A fitted model's guesses for materials that may not exist (not first-principles results)

formula	symmetry	functional	K [GPa]
Mn2VO6	C2/m	ML-r2SCAN+rVV10	74
Mn2ZnNi	Fm-3m	ML-r²SCAN	118
Co2Ir2Au	Cmcm	ML-r²SCAN	224
Y2ScGaN	P4/mmm	ML-r²SCAN	100